Surrogate-model predictions for real and hypothetical materials:

| formula | functional | specific interface energy γ_i [J/m^2] |
|---|---|---|
| AlGaAs₂(001) contacted by NbIr | ML-DFT-r2SCAN | 1.01 |
| SiGe(110) contacted by Ti₂N | ML-DFT-r2SCAN | 1.14 |
| Si(111) contacted by YGa₆ | ML-DFT-r2SCAN | 0.36 |
| AlN(0001) contacted by HfSi | ML-DFT-r2SCAN | 2.26 |
| GaSb(001) contacted by PdH | ML-DFT-r2SCAN | -0.29 |
| PdCu on AlP(001) | ML-DFT-r2SCAN | 0.16 |
| Si(001) contacted by ScRe₂ | ML-DFT-r2SCAN | 0.29 |
| VH2 on ZnSe(001) | ML-DFT-r2SCAN | 1.04 |